Surrogate-model predictions

crystal & functional & remark & work of separation [J/m²] \\
\hline
MnSb(10-10)/hexagonal NbN(10-10) interface & surrogate r2SCAN+rVV10 & - & 1.48 \\
Co2MnGe(111)/Au(100) interface & surrogate r2SCAN+rVV10 & - & 3.23 \\
Ge(111)/PbClF(001) interface & surrogate r2SCAN+rVV10 & - & 0.44 \\
I4/mcm W5Si3(101) on Fm-3m Rb2S(111) & surrogate r2SCAN+rVV10 & this method failed a lab check: work of separation & 0.74 \\
P213 CoSi(100) on P42/mnm MoO2(001) & surrogate r2SCAN+rVV10 & - & 1.87 \\
Bi4Ge3O12(110)/RbI(110) interface & surrogate r2SCAN+rVV10 & - & 0.62 \\
Pt(111) on a N-terminated Ti3AlN(001) (antiperovskite type) substrate & surrogate r2SCAN+rVV10 & this method has passed no lab check, and failed one on pairs that react & 4.47 \\
LiPd(10-10)/Co2MnSi(110) interface & surrogate r2SCAN+rVV10 & - & 3.77 \\
CeO2(110)/AgAuF4(110) interface & surrogate r2SCAN+rVV10 & - & 1.14 \\
P-62m Pd2Ge(10-10) on Im-3m Fe(110) & surrogate r2SCAN+rVV10 & - & 3.67 \\
Pt3Sn(111) on a NbC(001) (rock salt type) substrate & surrogate r2SCAN+rVV10 & this method has passed no lab check, and failed one on pairs that react & 2.22 \\
cubic NbN(100)/Th(100) interface & surrogate r2SCAN+rVV10 & - & 2.6 \\
P63/mmc AuSn(0001) on Fm-3m Ni(111) & surrogate r2SCAN+rVV10 & - & 2.76 \\
LaMg3(100)/Nb3Sn(100) interface & surrogate r2SCAN+rVV10 & - & 2.63 \\
I4/mcm CuAl2(110) on Pm-3m Ni3Si(100) & surrogate r2SCAN+rVV10 & - & 4.73 \\
Ru2Si(100)/LiC(101) interface & surrogate r2SCAN+rVV10 & this method failed a lab check: work of separation & 2.15 \\
SrSn(010)/Nb2Se(001) interface & surrogate r2SCAN+rVV10 & - & 0.86 \\
Ir4Si5(10-1)/Ti2N(110) interface & surrogate r2SCAN+rVV10 & - & 4.52 \\
Sr2B2O5(001)/AlSb(110) interface & surrogate r2SCAN+rVV10 & - & 0.68 \\
HfSe3(10-1)/K2S(110) interface & surrogate r2SCAN+rVV10 & - & 0.59 \\
Cmcm ZrSi2(010) on I4/mcm Zr2Ni(101) & surrogate r2SCAN+rVV10 & - & 4.15 \\
ZrGe(010)/K2HgO2(001) interface & surrogate r2SCAN+rVV10 & this method failed a lab check: work of separation & 0.46 \\
I4/m Nb21S8(110) on Im-3m W(100) & surrogate r2SCAN+rVV10 & - & 5.76 \\
Ba3SnO(100)/cubic LaAlO3(110) interface & surrogate r2SCAN+rVV10 & this method failed a lab check: work of separation & 1.2 \\
PbZrO3(100)/NdOCl(001) interface & surrogate r2SCAN+rVV10 & - & 0.55 \\
Be(10-10)/ScAl3(111) interface & surrogate r2SCAN+rVV10 & - & 2.58 \\
P63/mmc Ru(10-10) on P63/mmc TiSe(10-10) & surrogate r2SCAN+rVV10 & - & 3.33 \\
Pm-3m NdHg(111) on I4/mmm Na4OI2(001) & surrogate r2SCAN+rVV10 & this method failed a lab check: work of separation & 0.4 \\
cubic GeTe(110)/KLaS2(10-14) interface & surrogate r2SCAN+rVV10 & - & 0.45 \\
CuAu(101)/FeB(210) interface & surrogate r2SCAN+rVV10 & - & 2.53 \\
R-3c Ga2O3(01-12) on Pbca HfO2(010) & surrogate r2SCAN+rVV10 & - & 3.02 \\
SrSi6N8(010)/Te2O5(100) interface & surrogate r2SCAN+rVV10 & - & 3.92 \\